{"compound": "bcc Na (100)/orthorhombic CuTe (001) junction", "method": "ML-r2SCAN+rVV10", "remark": "this method failed a lab check", "ideal work of separation [J/m²]": 0.88}
{"compound": "YTl₃F₆", "space_group": "P2₁/c", "method": "ML-r2SCAN meta-GGA", "bulk modulus B [GPa]": 30.1}
{"compound": "rock-salt LiI (100)/cubic CaO (100) stack", "method": "ML-r2SCAN+rVV10 with HSE06 band edges", "valence band lineup (LiI measured from CaO) [eV]": 0.09}
{"compound": "BaSrBiO7", "space_group": "Fmmm", "method": "ML-r2SCAN+U+rVV10", "estimated bandgap [eV]": 0.00}
{"compound": "In₄Hf₈N₅", "space_group": "P6̄2m", "method": "ML-r2SCAN meta-GGA", "estimated bandgap [eV]": 0.00}
{"compound": "Fm-3m NaBr(100) on P63mc GaN(11-20)", "method": "ML-r2SCAN+rVV10 with HSE06 band edges", "valence band lineup (NaBr measured from GaN) [eV]": -1.51}
{"compound": "RhPt2Cu", "space_group": "R-3m", "system": "(10-11) surface", "method": "ML-RPBE", "nitrogen adsorption energy calculated with the RPBE functional [eV]": 0.29}
{"compound": "Ni₃Sn₃V₂", "space_group": "Pmmm", "method": "ML-r2SCAN meta-GGA", "shear modulus of elasticity [GPa]": 54}